Ag2ZnGeS4 (I-4, #82), Al_Ge center by ML-r²SCAN with HSE06 band edges (remark: further charges may be stable) => transition level above valence band (0/-1) 0.2 eV
HfO2 (P21/c), Sr on Hf's site by ML-r2SCAN (remark: further charges may be stable) => transition level above valence band (0/-1) 0.7 eV